Machine-learning estimates, not calculations

formula	functional	remark	work of separation [J/m²]
Na(100)/LuPd(110) interface	ML-predicted r2SCAN+rVV10	-	0.9
NbRh3(100)/CaTiO3(100) interface	ML-predicted r2SCAN+rVV10	this method failed a lab check: work of separation	2
ZrNi3(10-11)/Cr(110) interface	ML-predicted r2SCAN+rVV10	-	4.6
WC(11-20)/LaRhO3(110) interface	ML-predicted r2SCAN+rVV10	this method failed a lab check: work of separation	4
Pnma PtSi(011) on P63/mmc PdTe(10-10)	ML-predicted r2SCAN+rVV10	-	1.6
Cmcm ZrSi2(010) on R-3m RbHoS2(10-14)	ML-predicted r2SCAN+rVV10	this method failed a lab check: work of separation	1.2
Co2MnSi(110)/BaO(100) interface	ML-predicted r2SCAN+rVV10	this method failed a lab check: work of separation	0.8
CoSn2(101)/rhombohedral MoS2(0001) interface	ML-predicted r2SCAN+rVV10	this method failed a lab check: work of separation	0.3
SrSn(001)/GaSb(100) interface	ML-predicted r2SCAN+rVV10	this method failed a lab check: work of separation	1.1
LaRh(010)/YPt2(110) interface	ML-predicted r2SCAN+rVV10	-	2.7
In(001)/KLaTe2(0001) interface	ML-predicted r2SCAN+rVV10	this method failed a lab check: work of separation	0.4
R-3m NiCl2(0001) on Fm-3m Xe(100)	ML-predicted r2SCAN+rVV10	-	0.2
P63/mcm Ti5Si3(0001) on P63/mmc CuS(0001)	ML-predicted r2SCAN+rVV10	-	3.9
cubic CdSe(110)/NaBr(110) interface	ML-predicted r2SCAN+rVV10	-	0.6
cubic CuI(110)/Sr3SiO(100) interface	ML-predicted r2SCAN+rVV10	-	0.6
Ba3SnO(100)/CoAl2O4(100) interface	ML-predicted r2SCAN+rVV10	this method failed a lab check: work of separation	2.4
R-3m Ca2PI(10-14) on P63/mmc BN(0001)	ML-predicted r2SCAN+rVV10	-	0.2
TaO2(100)/Ni(100) interface	ML-predicted r2SCAN+rVV10	-	2.2
TiAl-terminated Ti3AlC(111) with a W(110) overlayer	ML-predicted r2SCAN+rVV10	this method has passed no lab check, and failed one on pairs that react	5.6
ZrB2(10-11)/Zr5Te4(110) interface	ML-predicted r2SCAN+rVV10	-	1.6
I41/amd Sn(100) on Pm-3m SrHg(111)	ML-predicted r2SCAN+rVV10	-	1.4
Im-3m Cr(111) on P63/mcm Hf5Ge3(0001)	ML-predicted r2SCAN+rVV10	-	3.5
Mo2B(001)/YIr2(100) interface	ML-predicted r2SCAN+rVV10	-	4.8
AuZn(111)/PrPt2(100) interface	ML-predicted r2SCAN+rVV10	-	2.8